Estimates, from a fitted model

Assume the ML-estimated fundamental gap of Ba₂HO is 1.5 electron volts.

The room-temperature ML-estimated mean atomic volume for Hf₇Sr₂O₁₆ is approximately 12.23 Å³.